These calculated values have been blurred a little, so none is exact

Task: estimate the approximate HSE06 result for Al on the Hf site paired with a Cu_i interstitial in monoclinic HfO2.
Answer: transition level below conduction band (0/-2) 0.33 eV

Task: estimate the approximate HSE06 result for Hf occupying one In site in the first coordination shell of W occupying one In site in bixbyite In2O3 (remark: Hf_In–W_In(+4) may not be converged).
Answer: charge transition level (+4/+3) below the conduction band minimum 0.5 eV

Task: estimate the approximate HSE06 result for Al substituting for Zr paired with a V_O vacancy in HfZrO4 (Pc) (an ordered alloy).
Answer: +2/+1 transition level relative to the CBM (downward) 5.76 eV

Task: estimate the approximate HSE06 result for a single O interstitial directly beside Hf occupying one Al site in α-Al2O3 (remark: the host may rearrange around Hf_Al–O_i(-2)).
Answer: -1/-2 level below the conduction band minimum 0.4 eV